Estimates, from a fitted model

For each compound: ML-estimated bulk modulus B [GPa]; ML-estimated thermal conductivity k [W/mK]; ML-estimated volume per atom [Å³]; ML-estimated polycrystalline Young's modulus [GPa]; ML-estimated formation enthalpy [eV/atom]
FeOI 35.0, 4.35, 21, 49.2, -1.1
Cd0.5Cu1.42O0.78N0.3 103, 2.11, 13.2, 74, -0.44
MgCoMn4O8 (Fd-3m, No. 227) 177, 4.44, 10.7, 161, -2.1
VRuS4 67, 9.4, 16.9, 92, -0.77
NaZn4P3O12 70, 2.06, 12.2, 85, -2.3
Zr3GeC2 177, 27.0, 15.0, 282, -1.0
Ni4Sb5.4Sn6.6 86, 33.2, 22, 108, -0.23
MgSb 42.1, 2.90, 27, 58, -0.37
Ce3N 51, 8.2, 24, 79, -0.9
Na3Si11Bi3O28 61, 1.61, 13.5, 89, -2.7
FeIrP (P-62m) 220, 5.3, 12.5, 244, -0.49
Li8ReN5 72, 4.82, 9.6, 124, -0.69
Nb2SnN 188, 22.7, 15.2, 195, -0.72
Li3Er2Mn2ReO12 129, 1.89, 10.4, 176, -2.5
CeOsO4 151, 3.98, 12.8, 162, -2.4
CdTa2O3(PO4)2 94, 2.55, 13.4, 135, -2.7